# Machine-learning estimates (not simulated directly)

With ML-DD-r2SCANH with spin-orbit coupling, we obtain for Bi4Zr3O12 in Aea2, no. 41 an estimated band gap Eg of 4.24 eV.

With ML-r2SCAN, we obtain for AgTeSe2 in I4/mmm, no. 139 a free-carrier plasma frequency of 6.71 eV.

With an ML model of the study of a defect (r2SCAN, against HSE06's band edges), we obtain for H_i in CsZnP3O9 in R3, no. 146 (remark: further charges may be stable) a formation energy of the defect with the Fermi level at mid-gap, under growth conditions that favour it of 1.37 eV.

Calculations on GaICl6 in P21 with ML-r2SCAN+rVV10 yield a hole effective mass mp* of 8.7 mₑ.

Calculations on Si–Ta–Mg–O glass (16.4 at.% Si, 12.9 at.% Ta, 2.9 at.% Mg and 67.8 at.% O) with an ML model of a learned potential yield a specific mass of 4.32 g/cm^3.

Calculations on BiSnSb4Se8 in P21/c, no. 14 with ML-r2SCAN+rVV10 yield an estimated band gap Eg of 0.00 eV.

Calculations on MoO2 (100) (P42/mnm) on MgTa2O6 (101) (P42/mnm) with ML-r2SCAN+rVV10 (remark: this method failed a lab check) yield an ideal work of separation (W_sep) of 1.69 J m-2.

Calculations on Cr on Zn's site in CdZn4Se5 in R3m with ML-r2SCAN with HSE06 band edges (remark: further charges may be stable) yield a charge-state transition level (0/+) referenced to the VBM of 0.52 eV.

Calculations on amorphous Co85B9Hf6 with ML-r2SCAN (remark: a learned potential made the glass) yield a gravimetric density of 9.37 g/cm^3.

Calculations on CuZn (110) on antifluorite-type Li2O (111) with ML-r2SCAN+rVV10 with HSE06 band edges yield an n-type SBH of 5.25 eV.

With ML-r2SCAN+rVV10 with HSE06 band edges, we obtain for N_S in HfP2S6 in Fdd2, no. 43 (in the growth limit that most favours this defect) (remark: further charges may be stable) a formation energy with the Fermi level at midgap of 1.43 eV.

Calculations on migration of the S vacancy in AgRu(SO4)2 in C2/m, no. 12 (ion charge: 1, path: the easiest) with ML-r2SCAN on a learned potential's paths yield an activation energy for migration of 1.82 eV.